Throughout this document, values are a machine-learned model's estimates of what the named functional would produce, not calculations or measurements. Some random noise has been added.

Method: surrogate HSE06; property: capture energy (drop in energy on adding one neutral interstitial to the neutral cluster); structure: the Al_i defect trapped by a vacancy decorated with three Mg on adjacent substitutional sites in silicon; value: about 3.4 eV.
The table lists the surrogate HSE06 neutral-pair binding energy for the Ge_B substitutional defect and Ag occupying one B site on neighbouring sites in BAs (F-43m) as 0.94 eV.
The surrogate r2SCAN number for the segregation energy (best interface site versus semiconductor bulk, negative values favour pile-up) of an interface between Tm and SiGe(110) containing a single Nb interstitial (remark: an idealized interface) is -2.5 eV.
For a system consisting of Mn at an interstitial site at the interface that SiGe(001) forms with Li (remark: an idealized interface), the surrogate r2SCAN segregation energy (final minus initial energy as the dopant leaves the semiconductor interior for the best interface site) is -1.0 eV.
With the surrogate r2SCAN+rVV10 functional, the work of separation for the Pb(111)-on-rock salt-type MgO(110) interface carrying a sheet density of 8.7e14 C atoms per cm² (remark: this method failed a lab check: a work of adhesion's change between two substrates) works out to about 0.86 J/m2.
The pairing energy (isolated neutral defects minus neutral pair, positive if bound) for the first-neighbour pair formed by an extra O atom between lattice sites and a single Hf interstitial in Si (Fd-3m), according to surrogate HSE06, is 0.92 eV.
The surrogate HSE06 result for the pair dissociation energy (energy needed to split the neutral pair into isolated neutral defects) of one Al atom in an interstitial position and H at a site normally held by Ge on neighbouring sites in SiGe, ordered as zinc blende (the real alloy is random) is about 4.53 eV.
As for interstitial B sitting between the Ni3Sb film and the Si(001) surface (remark: an idealized interface), the bulk-to-interface transfer energy (dopant energy at the best interface site minus that in the semiconductor) with surrogate r2SCAN comes out at -3.3 eV.
This section concerns one Al atom in place of a host B atom with P at a site normally held by B as its nearest neighbour in BN (P63/mmc), whose pair stabilization energy (energy saved by combining two neutral defects into a neutral complex) in surrogate HSE06 is 1.55 eV.
Density functional theory with surrogate HSE06 puts the binding energy (energy released when two neutral defects form a neutral pair) for the Ru_i defect next to one Bi atom in place of a host Ge atom in germanium at 0.1 eV.
Density functional theory with surrogate HSE06 puts the neutral-state binding energy for the Ta_i defect paired with substitutional C on the Ge site at nearest-neighbour distance in germanium at 1.09 eV.
Next is an extra Ru atom between lattice sites where amorphous Hf2La2O7 meets Si(001) (remark: an idealized interface; a learned potential made the glass), where surrogate r2SCAN puts the segregation energy at -0.21 eV.
